Neural-network predictions for materials that may not exist (not simulated directly).

1. monoclinic La<sub>4</sub>AuAs in P2<sub>1</sub>/m, #11: ML-DFT-r2SCAN interband ε<sub>2</sub> at 3 eV 8.0